Estimated by a model fitted to DFT

Compound & Symmetry & System & Method & Remark & Result \\
\hline
monoclinic HfO2 & - & interstitial hydrogen beside carbon replacing a hafnium atom & ML-HSE06 & shallow levels aren't counted & transition level above valence band (-3/-5) 5.44 eV \\
4H-SiC & - & N on the Si sublattice in the first coordination shell of Bi at a site normally held by Si & ML-predicted HSE06 & shallow levels aren't counted & E(+2/+1) − E_VBM 1.33 eV \\
2H-WSe2 & P63/mmc & Li on W's site next to P on Se's site & ML-estimated HSE06 & shallow levels aren't counted & +1/0 thermodynamic level (from VBM) 0 eV \\
hexagonal La2O3 & - & Sn in place of one La atom next to an extra, interstitial C atom & ML-estimated HSE06 & shallow levels aren't counted & -3/-5 thermodynamic level (from VBM) 5.14 eV \\